| Formula | Symmetry | Functional | Colour CIELAB (L*) |
|---|---|---|---|
| orthorhombic Al₄Ca₂CuIn | Amm2 | ML-DFT-r2SCAN | 81.7 |
| trigonal MoS₁₇Sn₃Y₁₅ | P3̄m1 | ML-r²SCAN+rVV10 | 61.3 |
| hexagonal Al₂FPu₂ | P6₃/mmc | ML-r²SCAN+rVV10 | 76.5 |
| cubic KO₆OsSr₂ | Fm3̄m | ML-DFT-r2SCAN | 53.6 |
| cubic CoP₆Y₂ | Fm3̄m | ML-DFT-r2SCAN | 73.3 |
| monoclinic As₂CoRh₃ScZr₂ | C2/m | ML-DFT-r2SCAN | 75.9 |
| Cu3CoS4 | P4332 | ML-DFT-r2SCAN | 71.4 |
| monoclinic P₂SSc₆Te₃ | C2/m | ML-DFT-r2SCAN | 63.1 |